Properties predicted by machine learning for materials that may not exist (not calculations)

When the (11-20) facet of LiInMo3O8 (P3m1) (from the bulk band edges) is calculated with ML-r²SCAN+U, the ionization potential is 5.70 eV.

We ran ML-r²SCAN+U on the (011) facet of BaY2NiO5 (Immm) (from the bulk band edges) and found that its ionization potential is 2.97 eV.

When the (201) surface of MgSc2O4 (Cmcm) (from the bulk band edges) is calculated with ML-DFT-HSE06, the ionization potential is 6.97 eV.

We ran ML-DFT-HSE06 on the (100) facet of NbOIBrCl (C2) (from the bulk band edges) and found that its ionization potential is 7.06 eV.

When the (10-1) surface of ZrF4 (P2/c) (from the bulk band edges) is calculated with ML-r²SCAN+rVV10, the ionization potential is 10.69 eV.

We ran ML-DFT-HSE06 on the (001) facet of ScWN3 (P2_1/m) (from the bulk band edges) and found that its ionization potential is 6.79 eV.

We ran ML-DFT-HSE06 on the (110) facet of enargite Cu3AsS4 (from the bulk band edges) and found that its ionization potential is 5.43 eV.

When the (101) facet of Sr7SiP6 (Pbcn) (from the bulk band edges) is calculated with ML-DFT-HSE06, the ionization potential is 3.09 eV.

When the (11-20) facet of NaNpTeSe (R3m) (from the bulk band edges) is calculated with ML-r²SCAN+rVV10, the ionization potential is 4.13 eV.

When the (100) facet of BaBiInS4 (C2/m) (from the bulk band edges) is calculated with ML-DFT-r2SCAN, the ionization potential is 5.69 eV.

When the (11-20) facet of SnGaAsO (R3m) (from the bulk band edges) is calculated with ML-DFT-HSE06, the ionization potential is 4.75 eV.

We ran ML-DFT-HSE06 on the (001) facet of Pb5SeS4 (I4/m) (from the bulk band edges) and found that its ionization potential is 4.51 eV.

When the (10-1) facet of Ba6Al4CdGeAs10 (P2_1/m) (from the bulk band edges) is calculated with ML-DFT-HSE06, the ionization potential is 3.56 eV.

When the (100) facet of Cd2ZnTe3 (Imm2) (from the bulk band edges) is calculated with ML-r²SCAN+rVV10, the ionization potential is 5.45 eV.

We ran ML-DFT-r2SCAN on the (11-1) facet of dimagnesium diphosphate (Mg2P2O7) (C2/m) (from the bulk band edges) and found that its ionization potential is 8.87 eV.

When the (010) facet of NdGeBO5 (P2_1/c) (from the bulk band edges) is calculated with ML-DFT-HSE06 (remark: 4f levels left out), the ionization potential is 8.36 eV.

We ran ML-r²SCAN+rVV10 on the (213) facet of Al2GeTe (I-42d) (from the bulk band edges) and found that its ionization potential is 5.07 eV.

When the (0001) facet of BaMg2V2O8 (R-3) (from the bulk band edges) is calculated with ML-DFT-HSE06, the ionization potential is 6.43 eV.

We ran ML-DFT-r2SCAN on the (010) facet of Ca2(Se2O5)(SeO3) (P-1) (from the bulk band edges) and found that its ionization potential is 6.71 eV.

When the (100) facet of Mg2CdZn2Te5 (I-4m2) (from the bulk band edges) is calculated with ML-DFT-HSE06, the ionization potential is 5.87 eV.

When the (100) facet of BaPbIBr3 (C2/m) (from the bulk band edges) is calculated with ML-DFT-HSE06, the ionization potential is 7.01 eV.

We ran ML-r²SCAN+rVV10 on the (010) facet of RbAuUTe3 (Cmcm) (from the bulk band edges) and found that its ionization potential is 2.84 eV.

When the (021) facet of Sr2HfO4 (Pbam) (from the bulk band edges) is calculated with ML-DFT-HSE06, the ionization potential is 5.12 eV.

We ran ML-DFT-HSE06 on the (2-21) facet of Ca4HfN4 (P-1) (from the bulk band edges) and found that its ionization potential is 2.98 eV.

When the (001) facet of V2Ge4Se13 (P-1) (from the bulk band edges) is calculated with ML-DFT-HSE06, the ionization potential is 6.01 eV.

We ran ML-r²SCAN+rVV10 on the (210) surface of Cd4Te3S (P-43m) (from the bulk band edges) and found that its ionization potential is 5.80 eV.

We ran ML-DFT-HSE06 on the (001) facet of cadmium germanium diphosphide (CdGeP2) (I-42d) (from the bulk band edges) and found that its ionization potential is 5.69 eV.

We ran ML-DFT-r2SCAN on the (110) facet of In2AsP (I-42d) (from the bulk band edges) and found that its ionization potential is 5.22 eV.

When the (11-3) facet of BaSc2Te4 (P2/m) (from the bulk band edges) is calculated with ML-r²SCAN+rVV10, the ionization potential is 4.68 eV.

When the (10-10) facet of Be8ZnN6 (P6_3/mcm) (from the bulk band edges) is calculated with ML-DFT-HSE06, the ionization potential is 5.38 eV.

We ran ML-DFT-HSE06 on the (10-10) facet of Be5Ta4O15 (P-3c1) (from the bulk band edges) and found that its ionization potential is 8.28 eV.

We ran ML-DFT-HSE06 on the (112) facet of NdBi2O4I (P4/mmm) (from the bulk band edges) (remark: 4f levels left out) and found that its ionization potential is 6.04 eV.